Machine-learning estimates, not calculations

Task: estimate the surrogate HSE06 result for the Sr-on-La substitution adjacent to the Li_i defect in rhombohedral LaAlO3 (R-3c).
Answer: charge-neutral pair binding energy 5.35 eV